Estimates for ideal, clean interfaces

1. Pm-3m ZrIr3(110) on F-43m GaP(100): ML-predicted r2SCAN+rVV10 (remark: this method failed a lab check: work of separation) work of separation per unit area 3.87 J m⁻²
2. HfPdSn(100)/MgSe2(100) junction: ML-predicted r2SCAN+rVV10 work of separation per unit area 1.77 J m⁻²
3. Cmc21 Rb2Se3(110) on R-3 YI3(0001): ML-predicted r2SCAN+rVV10 work of separation per unit area 0.17 J m⁻²
4. Fe2B(101)/NaF(100) junction: ML-predicted r2SCAN+rVV10 (remark: this method failed a lab check: work of separation) work of separation per unit area 0.62 J m⁻²
5. Ti(10-10)/TaS2(0001) junction: ML-predicted r2SCAN+rVV10 work of separation per unit area 3.27 J m⁻²
6. Cs2SnCl6(111)/Cu3AsS4(010) junction: ML-predicted r2SCAN+rVV10 work of separation per unit area 0.26 J m⁻²
7. film of Ni(001) on litharge-type SnO(001): ML-predicted r2SCAN+rVV10 (remark: this method failed a lab check: a work of adhesion's change between two substrates) interface separation energy 2.07 J m⁻²
8. AuSn4(010)/YPo(100) junction: ML-predicted r2SCAN+rVV10 work of separation per unit area 1.26 J m⁻²
9. R-3m PdCoO2(0001) on P6222 NbSi2(0001): ML-predicted r2SCAN+rVV10 work of separation per unit area 5.59 J m⁻²
10. film of CoAl(110) on TiO2(110) (brookite type): ML-predicted r2SCAN+rVV10 (remark: this method failed a lab check: a work of adhesion's change between two substrates) interface separation energy 1.05 J m⁻²
11. P21/m HfTe3(001) on I4/mmm Pt2Si(112): ML-predicted r2SCAN+rVV10 work of separation per unit area 0.93 J m⁻²
12. HfH2(101)/LiF(100) junction: ML-predicted r2SCAN+rVV10 (remark: this method failed a lab check: work of separation) work of separation per unit area 0.53 J m⁻²
13. Nb(110)/Ni3C(10-14) junction: ML-predicted r2SCAN+rVV10 work of separation per unit area 5.01 J m⁻²
14. ScAl3(110)/NiS(02-21) junction: ML-predicted r2SCAN+rVV10 work of separation per unit area 2.73 J m⁻²
15. LaH2(111)/Ag3PSe4(010) junction: ML-predicted r2SCAN+rVV10 (remark: this method failed a lab check: work of separation) work of separation per unit area 1.94 J m⁻²
16. Hf3AlN(021)/BaI2(001) junction: ML-predicted r2SCAN+rVV10 (remark: this method failed a lab check: work of separation) work of separation per unit area 0.74 J m⁻²